Estimated by a model fitted to DFT

With ML-predicted HSE06, we obtain for diffusion of interstitial Pd in corundum Al2O3 (q = +4) a migration barrier of 4.19 eV.

With ML-predicted HSE06, we obtain for Cd on Hf's site next to Ta on Hf's site in monoclinic HfO2 [P21/c] (remark: shallow levels aren't counted) a transition level above valence band (-2/-3) of 5.6 eV.

With surrogate HSE06, we obtain for interstitial H next to interstitial K in wurtzite GaN [P63mc] a binding energy (positive if they attract) (Fermi level at the conduction band's bottom) of 0.93 eV.

Calculations on interstitial F next to interstitial Mn in diamond cubic Si [Fd-3m] with estimated HSE06 yield a binding energy (positive if they attract) (Fermi level at mid-gap) of 0.87 eV.

With surrogate HSE06, we obtain for the S(C)–F(Si) complex in 4H-SiC a binding energy (positive if they attract) (F_Si(-2) + S_C(0) → F_Si–S_C(-2)) of 4.83 eV.

Calculations on the Y(Al)–Mn(Al) complex in wurtzite AlN [#186] with ML-HSE06 yield a binding energy (positive if they attract) (Mn_Al(-1) + Y_Al(0) → Mn_Al–Y_Al(-1)) of 0.06 eV.